Estimates, from a fitted model

Columns: ML-estimated band gap E_g [eV]; ML-estimated thermal conductivity [W/(m K)]; ML-estimated mean atomic volume [Å³]
LiCaH3 3.83, 6.5, 9.83
Cu2ZnGe0.69Si0.31Se4 1.51, 2.15, 21.6
RbSe 1.89, 0.84, 39.7
GaSiCl3O11 7.05, 2.02, 14.06
Hg2.8Ca0.2AsS4Cl 2.42, 0.418, 24.1
Sr1.67La0.33ScSbO6 3.98, 3.06, 13.35
NaHgN (P6_3mc) 0.68, 3.64, 17.07
Ge0.97Ti0.03Te 0.66, 1.68, 27.2
Ba2NCl 2.01, 1.29, 27.5
SrMg1.5Ni0.5N2 1.48, 3.53, 14.88
Co0.25La0.75N5 3.30, 2.45, 14.66
Ga4EuSe7 (Pc) 2.43, 0.90, 25.5
CsLa2TaO6 (P2_1/c) 4.49, 1.52, 16.97
HfS1.26Te0.74 0.88, 3.31, 25.4
Li2SiAl2Se6 3.62, 1.81, 23.4
Sr4GeSiAs2O13 4.95, 1.72, 13.72
YCdBrO2 3.88, 3.26, 17.85
K2Se0.92O0.08Br6 2.01, 0.52, 31.5
Ba0.61Sr1.39ZnWO6 3.61, 2.20, 12.86
Rb3Ag9P4Se12.8S3.2 2.10, 0.251, 25.7
SrHg2As2 0.22, 1.40, 25.6
Na3As0.14Sb0.86S3 2.62, 0.96, 23.6
PrNaZnP2 (P-3m1) 1.19, 2.41, 22.0
Ba3Se4 1.75, 0.81, 32.7
ZnSc1.92Bi0.08S4 1.98, 2.99, 20.8